# Surrogate-model predictions for materials that may not exist (not calculations)

[ML-r²SCAN] Mg3B14C6N8 (P-3, no. 147): Fröhlich coupling constant α for holes = 1.08
[ML-r²SCAN] SnMg2GeN4 (Cmce, no. 64): Fröhlich coupling constant α for holes = 1.56
[ML-r²SCAN+rVV10 and r²SCAN] Ca5GeSe6 (C2/m, no. 12): Fröhlich coupling constant α for holes = 4.0
[ML-r²SCAN] Sn2Ga2Ca2O9 (Pbcn, no. 60): Fröhlich coupling constant α for holes = 7.0
[ML-r²SCAN] Al2CdSiP4 (C2/m, no. 12): Fröhlich coupling constant α for holes = 0.35
[ML-r²SCAN] Ag2CaSrN2 (P-3m1, no. 164): Fröhlich coupling constant α for holes = 1.11
[ML-r²SCAN+rVV10 and r²SCAN] Sb2Se5 (P-1): Fröhlich coupling constant α for holes = 1.42
[ML-r²SCAN] Dy2Zn(SeO4)2(RuO3)2 (P-1): Fröhlich coupling constant α for holes = 5.8
[ML-r²SCAN] SrKF3 (R3c, no. 161): Fröhlich coupling constant α for holes = 23.4
[ML-r²SCAN+rVV10 and r²SCAN] dipotassium diselenide (P6_3/mmc, no. 194): Fröhlich coupling constant α for holes = 3.8
[ML-r²SCAN] RbSbGa2O6 (Cc, no. 9): Fröhlich coupling constant α for holes = 8.7
[ML-r²SCAN+rVV10 and r²SCAN] TcSe2F3 (P2_1/c, no. 14): Fröhlich coupling constant α for holes = 2.41
[ML-r²SCAN] bismuth(III) chloride (Fd-3m, no. 227): Fröhlich coupling constant α for holes = 7.3
[ML-r²SCAN] SrAu2(SO4)4 (C2/m): Fröhlich coupling constant α for holes = 8.5
[ML-r²SCAN] Rb2CdSe2O6 (R-3m, no. 166): Fröhlich coupling constant α for holes = 11.4
[ML-r²SCAN] LaAg2BiO2S2 (P4mm): Fröhlich coupling constant α for holes = 3.3
[ML-r²SCAN+rVV10 and r²SCAN] Pb4Se3S (R-3m, no. 166): Fröhlich coupling constant α for holes = 0.56
[ML-r²SCAN+rVV10 and r²SCAN] Ba5Te4S (I4/mmm): Fröhlich coupling constant α for holes = 2.42
[ML-r²SCAN] Sr3Nb6Si4O26 (P-62m): Fröhlich coupling constant α for holes = 10.2
[ML-r²SCAN+rVV10 and r²SCAN] RbTmS2 (R-3m): Fröhlich coupling constant α for holes = 2.31
[ML-r²SCAN] MgYO2F (P4mm, no. 99): Fröhlich coupling constant α for holes = 5.8
[ML-r²SCAN] rubidium bichromate (C2/c, no. 15): Fröhlich coupling constant α for holes = 19.7
[ML-r²SCAN] InRhB2O6 (R-3, no. 148): Fröhlich coupling constant α for holes = 2.45
[ML-r²SCAN+rVV10 and r²SCAN] AlAg2BSe4 (I-4, no. 82): Fröhlich coupling constant α for holes = 0.63